At the ML-r2SCAN+rVV10 level, amorphous Ag42Ge26Zn19As13 oxide (remark: a learned potential made the glass) shows a density of 5.9 g/cm³.

According to ML-r2SCAN+rVV10, amorphous Si0.87Na0.08Zr0.05O1.88 (remark: a learned potential made the glass) has a density of 2.4 g/cm³.

At the ML-r2SCAN+rVV10 level, amorphous Bi0.58P0.34Nb0.08O1.92 (remark: a learned potential made the glass) shows a density of 6.5 g/cm³.

According to ML-r2SCAN+rVV10, amorphous As53Ge24Se23 (remark: a learned potential made the glass) has a density of 4.7 g/cm³.

At the ML-r2SCAN+rVV10 level, amorphous La56Zr33Sn11 oxide (remark: a learned potential made the glass) shows a density of 6.0 g/cm³.

According to ML-r2SCAN+rVV10, amorphous La21Sb51Se28 (remark: a learned potential made the glass) has a density of 6.0 g/cm³.

According to ML-DFT (r2SCAN), amorphous Ni66Ti16Hf18 (remark: a learned potential made the glass) has a density of 9.9 g/cm³.

According to ML-r2SCAN+rVV10, amorphous Ta0.67Al0.33O2.17 (remark: a learned potential made the glass) has a density of 6.5 g/cm³.

According to ML-r2SCAN+rVV10, amorphous In0.42Si0.37Mg0.21O1.58 (remark: a learned potential made the glass) has a density of 4.5 g/cm³.

According to ML-r2SCAN+rVV10, amorphous K46S42Sn12 (remark: a learned potential made the glass) has a density of 3.4 g/cm³.

According to ML-DFT (r2SCAN), amorphous B28Co15Fe57 (remark: a learned potential made the glass) has a density of 7.4 g/cm³.

According to ML-DFT (r2SCAN), amorphous P26Te36Zr38 (remark: a learned potential made the glass) has a density of 5.4 g/cm³.